crystal & symmetry & system & method & remark & result \\
\hline
NbC (100) [Fm-3m]/HfSe2 (110) [Fm-3m] interface & - & - & ML-r2SCAN+rVV10 & this method failed a lab check & ideal work of separation 0.76 J/m^2 \\
NaI (100) [Fm-3m]/CuTe (001) [Pmmn] interface & - & - & ML-r2SCAN+rVV10 & this method failed a lab check & ideal work of separation 0.23 J/m^2 \\
CuPt3Co2 & #123 & - & ML-r2SCAN meta-GGA & - & K_0 224 GPa \\
Ni8Ga & #139 & - & ML-r2SCAN meta-GGA & - & K_0 211 GPa \\
Sn3PtY & #107 & - & ML-r2SCAN, quasi-harmonic to first order & - & direction-averaged linear expansion coefficient α_L(300 K) computed with the r2SCAN functional 14.3 ppm/K \\
ordered Al0.5In0.25Ga0.25N & #2 & point defect Si_Al & ML-HSE06 hybrid DFT & further charges may be stable & charge-state transition level (0/+) referenced to the VBM 3.20 eV \\
Bi4AuAg3Ba2 & #115 & (112) surface plane & ML-DFT (PBEsol) & - & workfunction 3.84 eV \\
Pb5GeBr12 & C2/m & - & ML-r2SCAN+rVV10 & - & hole effective mass 2.59 m_0 \\
Se3Ir2Cd3 & #189 & (0001) surface plane & ML-RPBE & - & RPBE-calculated adsorption energy E_ads for CO -1.29 eV \\
FrCs3Al4Po8 & R-3 & - & ML-r2SCAN+rVV10 & - & electron effective mass 0.29 m_0 \\
Ga14H14SrN2O5S2 & #15 & - & ML-r2SCAN+rVV10 & - & hole effective mass 4.1 m_0 \\
ScF3 & #63 & - & ML-r2SCAN meta-GGA & - & static k value 7.9 \\
Y4HfAl3 & I4/mcm & - & ML-r2SCAN meta-GGA & - & ΔE_f -0.35 eV atom⁻¹ \\
KAuO2 (010) [Pmmm]/SrS (100) [Fm-3m] interface & - & - & ML-r2SCAN+rVV10 & this method failed a lab check & ideal work of separation 0.27 J/m^2 \\
Co2AlSi2 (01-11) [P-3m1]/Cu (111) [Fm-3m] interface, coincidence cell 2 & - & - & ML-r2SCAN+rVV10 & this method failed a lab check & ideal work of separation 2.98 J/m^2 \\
melt-quenched amorphous Zr19Se60S21 & - & - & ML-r2SCAN+rVV10 & a learned potential made the glass & mass density ρ_m 4.25 g/cm3 \\